Estimated by a model fitted to DFT

Compound & Method & Remark & Work of separation W$_{sep}$ [J/m^2] \\
\hline
FeCo(110) on top of LuMg(100) & ML-estimated r2SCAN+rVV10 & - & 3.41 \\
Mg(0001)/LiGaO$_{2}$(010) & ML-estimated r2SCAN+rVV10 & this method failed a lab check: a work of adhesion's change between two substrates & 1.42 \\